Estimates for ideal, clean interfaces

Fm-3m Yb(100) on P-1 CaGe2O5(010) by ML-predicted r2SCAN+rVV10 (remark: this method failed a lab check: work of separation) => ideal work of separation 1.14 J/m2
YB12(110) deposited on Ba3W2O9(01-12) by ML-predicted r2SCAN+rVV10 (remark: this method failed a lab check: work of separation) => ideal work of separation 1.19 J/m2